Estimates, from a fitted model

Columns: ML-estimated highest optical phonon frequency [cm⁻¹]; ML-estimated thermal conductivity [W/(m K)]; ML-estimated volume per atom [Å³]; ML-estimated Youngs modulus [GPa]
monoclinic lithium titanium sulfide (Li2TiS3) (#15): 416 1.3 16.4 77
potassium rubidium platinum bromide (K1.22Rb0.78PtBr6): 246 0.60 32 16.3
Fe0.33V0.4Sb0.6Se2: 299 0.9 23 42.1
yttrium silver molybdenum oxide (YAgMoO5): 858 1.6 13.9 84
Rb4PtBr6: 196 0.49 35 17.0
Mg2GaCu: 288 72 17.3 87
praseodymium tantalum lead oxide (PrTaPb2O6): 776 1.1 15.1 123
Eu-Al compound EuAl6: 373 14 21 94
CaSn2B2O8: 1223 3.9 11.3 148
In3Tl6Te6AsSe3: 220 0.27 31 25.5
zinc mercury selenide (Zn0.3Hg0.7Se): 214 0.9 27 48.9
P2Be3: 677 20 12.8 178
cubic samarium zirconium iridium antimonide (Sm0.18Zr1.12Ir0.98Sb0.72) (#216): 236 4.0 20 171
mercury palladium chloride (Hg2PdCl8): 379 0.71 26 19.5
LiBaGa3N4: 753 3.8 13.0 182
zinc cobalt sulfide (Zn0.4Co0.6S): 378 4.6 17.3 89
Ga0.1P0.9: 521 5.5 20 63
orthorhombic strontium iridium sulfide (Sr3Ir2S7) (#68): 380 2.0 22 76
orthorhombic sodium carbide (NaC8) (#70): 1604 90 10.6 183
Al4Sb3Te16: 312 0.69 33 30.7
praseodymium tantalum tungsten oxide (Pr3Ta2W3O13): 774 2.2 13.2 183
K3AsS3: 372 1.1 29 22.1
V2Fe2SbHO10: 1314 2.9 11.7 128
Li2FeW2O8: 891 2.5 10.7 128
NiS1.41Se0.59: 447 4.2 16.3 128
Hg2DyTe2AsO11: 854 1.4 14.2 80
gadolinium holmium indium oxide (Gd2Ho2In2O9): 641 4.2 14.3 166
barium oxide (BaO6): 1384 1.1 15.7 27.6
zinc chromium nitride (Zn4Cr2N): 508 4.7 13.0 178
HfNF: 710 6.2 12.2 238
CuZr1.8Hf0.2Se4: 261 2.0 23 70
magnesium cadmium telluride (MgCd2Te3): 251 2.0 33 35.7